Estimates, from a fitted model

Columns: ML-estimated room-temperature resistivity [μΩ·cm]; ML-estimated volume per atom [Å³/atom]
Ca(NiGe)2: 32 16.62
Ge1 Ir7: 55 14.25
CeZn₀.₄₇In₃.₅₃Pt (#63): 42 22.8
B1 Nd1 Tb2: 110 25.5
Fe2 Ho1 Si2 (#139): 90 15.14
Hf₃Ga₀.₃Si₁.₇ (#127): 70 18.27
Be1 Ir1 Nb1 (#62): 62 13.50
Cr6 Ge6 Tm1: 190 14.61
ZnMgGe: 44 18.75
Al3 Eu2 Ir1: 130 20.9
Fe2 N2 Nd1: 200 12.49
C2 Ga1 Ti3 (#194): 33 12.52
Eu3 Ni6 Sb5: 74 19.36
As3 Zr5 (#62): 340 19.70
Lu₀.₂₅Dy₀.₇₅: 100 30.8
Zr3GeC2: 36 15.05